crystal, symmetry, functional, reflectivity at 550 nm [%]
SrYIn₆, P4/mmm, ML-r2SCAN, 76.5
Zr₂GaCoPd₁₀Rh, I4mm, ML-r2SCAN, 58.1